Estimated by a model fitted to DFT

{"compound": "rhombohedral LaAlO₃", "space_group": "R-3c", "system": "complex formed by aluminum-site gallium and interstitial hydrogen", "method": "ML-HSE", "E_b (positive means attraction) for E_F at the CBM [eV]": 0.16}
{"compound": "cubic Sc₂O₃", "space_group": "Ia-3", "system": "complex formed by an oxygen-site vacancy and interstitial carbon", "method": "estimated HSE", "remark": "shallow levels aren't counted", "ε(1-/2-) − E_v [eV]": 5.38}